A fitted model's guesses for known or invented materials:

## Os3Ca–a-Al2O3 interface, with 4.5 interfacial O atoms per nm²
ML-r2SCAN meta-GGA results
remark: a learned potential made the glass
unrelaxed work of separation: 2.2 J m⁻²

## largely disordered HfTa on amorphous ZrO2 with 2 O/nm² between them
ML-r2SCAN meta-GGA results
remark: a learned potential made the glass
unrelaxed work of separation: 4.3 J m⁻²